{"compound": "rhombohedral SnRb₂SrBr₆", "space_group": "R3", "method": "ML-r²SCAN+rVV10", "distance to the next valence band [eV]": 1.198}
{"compound": "P3̄m1 BaMg₂As₂ (0001) on top of Pbcn MgNb₂O₆ (110), fit 2", "method": "ML-r²SCAN+rVV10", "shortest distance across [Å]": 1.96}
{"compound": "MgZnSeS", "space_group": "R3m", "system": "Au on Zn's site, in the growth that favours it most", "method": "ML-r²SCAN with HSE06 band edges", "remark": "further charges may be stable", "formation energy with Fermi level at valence band top (charge -1) [eV]": 2.28}
{"compound": "C11H16N2O2GeW", "space_group": "P-1", "method": "ML-r²SCAN+rVV10 shifted to the HSE06 gap", "efficiency of an ideal solar cell 0.5 μm thick by direct absorption [%]": 5.3}